crystal, symmetry, system, theory, remark, result
NiAg2P2O7, P42/mnm, "(100) surface plane, from the bulk band edges", ML-HSE06 hybrid DFT, -, valence band maximum below the vacuum level 8.1 eV
Cs2Rb2ZrS4, C2/m, -, ML-r2SCAN+rVV10, -, hole effective mass 2.7 m_0
AlCdSbTe, R3m, "Ir-for-Cd substitution, under the most favorable growth conditions for the defect", ML-r2SCAN+rVV10 with HSE06 band edges, further charges may be stable, formation energy for EF in the middle of the band gap 3.0 eV
yttrium (0001)/1L-PdS2, -, -, ML-r2SCAN+rVV10, -, energy per unit area to separate the interface into unrelaxed slabs 6.1 J/m2
NpNaRbCl6, P-31c, -, ML-r2SCAN+rVV10, -, hole effective mass 38 m_0
K2Ga2P2O, I4/mmm, -, ML-r2SCAN meta-GGA, -, effective mass of electrons 0.27 m_0
PtFr2O2, I4/mmm, "neutral vacant O site, O-rich limit", ML-HSE06 hybrid DFT, -, defect formation enthalpy ΔHf 3.1 eV
Cu3Ir, P63/mmc, -, ML-r2SCAN meta-GGA, -, αV/3 at 300 K 12 ppm/°C
SrCaZr2Ag4Cl16, P1, -, ML-HSE06 hybrid DFT, -, ε∞ 3.3
BiCaKBr6, P-31c, -, ML-r2SCAN+rVV10, -, hole effective mass 10 m_0
Rh4CuBa3O14, R-3m, (0001) surface plane, ML-r2SCAN meta-GGA, -, surface energy γ 0.7 J/m2
ScIr on InP(110), -, -, ML-r2SCAN meta-GGA, -, energy per unit interface area 0.3 J/m2